# Approximate values from a learned model for materials that may not exist (not first-principles results)

According to ML-r2SCAN+rVV10, GaSnON (Pca2₁) has an effective mass of electrons of 0.6 m_0.
At the ML-r2SCAN+rVV10 level, Rb₂K₂OBr₂ (I4/mmm) shows an effective mass of electrons of 0.4 m_0.